These notes report only estimates from a machine-learned model of what the named methods would give, not calculations or measurements. Some random noise has been added.

As for a complex of C substituting for In and O substituting for P at nearest-neighbour separation in zinc-blende InP, the binding energy (cost of moving the two defects far apart, all species neutral) with surrogate HSE06 comes out at about 0.93 eV.
When the nearest-neighbour configuration of a single Ta interstitial and one F atom in an interstitial position in SiGe, ordered as zinc blende (the real alloy is random) is treated with surrogate HSE06, the neutral-state binding energy is 1.8 eV.
The surrogate r2SCAN number for the interfacial segregation energy of substitutional Se where MoN meets Si(001) (remark: an idealized interface) is about -2.0 eV.
The short answer is that the surrogate r2SCAN+rVV10 relaxed separation work (lower of the values for leaving the impurity on the film or on the substrate) for an interface holding B at an areal density of 12.6 nm^-2 between Co(0001) and corundum-type In2O3(01-12) (remark: this method failed a lab check: a work of adhesion's change between two substrates) is 2.19 J/m2.
System: the nearest-neighbour pair of Bi substituting for Ge and a single O interstitial in SiGe (F-43m); functional: surrogate HSE06; association energy (energy released on pairing, with all species neutral): 0.74 eV.
According to surrogate r2SCAN, the best-site segregation energy (interface minus semiconductor interior) for substitutional Se at the junction of TiGa3 and Si(001) (remark: an idealized interface) equals -1.58 eV.
With surrogate HSE06, the trap binding energy (last interstitial only, all species neutral, positive if trapped) for the complex formed when the Ti interstitial joins a vacancy whose nearest neighbours include three As in germanium is about 2.53 eV.
Using surrogate r2SCAN, we find that the dopant segregation energy for an extra Ru atom between lattice sites at the interface of MoSi2 on Ge(001) (remark: an idealized interface) is -4.25 eV.
If you need the interface segregation energy for the Zn interstitial at the interface of Si(111) with an overlayer of Rh2Si (Co2Si type) (remark: an idealized interface), surrogate r2SCAN gives -2.7 eV.
For the neutral complex binding energy for an extra Ta atom between lattice sites next to an extra Cu atom between lattice sites in germanium, the surrogate HSE06 value is about 0.9 eV.
Surrogate r2SCAN interfacial segregation energy for C on the Ge sublattice at the boundary between Ge(110) and a film of Zr5Si3 (remark: an idealized interface): -0.9 eV.
For monolayer WS2 with one Hf atom adsorbed on the sheet sitting right next to an adsorbed Zn atom (remark: all defects neutral), the surrogate HSE06 defect-pair binding energy is 1.6 eV.
